Estimated by a model fitted to DFT

According to ML-predicted r2SCAN+rVV10, bcc Mo (110)/hexagonal Hf<sub>5</sub>Ge<sub>3</sub> (0001) has an ideal work of separation of 4.08 J/m².
At the ML-predicted r2SCAN+rVV10 level, orthorhombic BaZnOS (010)/rhombohedral RbErS<sub>2</sub> (10-14) shows an ideal work of separation of 0.53 J/m².
At the ML-predicted r2SCAN+rVV10 level, B2 HoMg (110)/η′-Cu<sub>6</sub>Sn<sub>5</sub> (001) shows an ideal work of separation of 2.59 J/m².
At the ML-predicted r2SCAN+rVV10 level, tetragonal Ta<sub>2</sub>Si (112)/tetragonal BaAu<sub>2</sub>O<sub>4</sub> (110) (remark: this method failed a lab check: work of separation) shows an ideal work of separation of 4.48 J/m².
At the ML-predicted r2SCAN+rVV10 level, P63/mmc Be(0001) on Fm-3m NaI(110) (remark: this method failed a lab check: work of separation) shows an ideal work of separation of 0.34 J/m².
At the ML-predicted r2SCAN+rVV10 level, hexagonal Nb<sub>4</sub>AlC<sub>3</sub> (0001)/cubic Laves phase PrPt<sub>2</sub> (110) shows an ideal work of separation of 3.91 J/m².
According to ML-predicted r2SCAN+rVV10, cubic ZrRu (110)/cubic HfC (100) has an ideal work of separation of 2.96 J/m².
According to ML-predicted r2SCAN+rVV10, orthorhombic FeAl<sub>6</sub> (001)/rhombohedral PdCoO<sub>2</sub> (01-15) has an ideal work of separation of 3.93 J/m².
At the ML-predicted r2SCAN+rVV10 level, Ce(001) on CoSi(001) (FeSi structure) (remark: this method has passed no lab check, and failed one on pairs that react) shows an ideal work of separation of 3.48 J/m².
At the ML-predicted r2SCAN+rVV10 level, bcc Li (100)/orthorhombic Gd<sub>3</sub>GaO<sub>6</sub> (110) (remark: this method failed a lab check: work of separation) shows an ideal work of separation of 1.24 J/m².
At the ML-predicted r2SCAN+rVV10 level, cubic Pd<sub>3</sub>Sn (111)/trigonal Ge<sub>2</sub>Sb<sub>2</sub>Te<sub>5</sub> (0001) (remark: this method failed a lab check: work of separation) shows an ideal work of separation of 1.01 J/m².
At the ML-predicted r2SCAN+rVV10 level, cubic LaSn<sub>3</sub> (100)/cubic V<sub>3</sub>Si (111) shows an ideal work of separation of 3 J/m².
According to ML-predicted r2SCAN+rVV10, monoclinic MoO<sub>2</sub> (100)/cubic YPd<sub>3</sub> (111) has an ideal work of separation of 2.01 J/m².
According to ML-predicted r2SCAN+rVV10, Ni (001) on top of Bi<sub>2</sub>O<sub>3</sub> (−101) (remark: this method failed a lab check: a work of adhesion's change between two substrates) has an ideal work of separation of 1.41 J/m².
At the ML-predicted r2SCAN+rVV10 level, tetragonal ZrAl<sub>3</sub> (001)/cubic Laves phase HfMo<sub>2</sub> (100) shows an ideal work of separation of 3.89 J/m².
According to ML-predicted r2SCAN+rVV10, face-centered cubic Ag (100)/marcasite-type CuSe<sub>2</sub> (101) has an ideal work of separation of 1.29 J/m².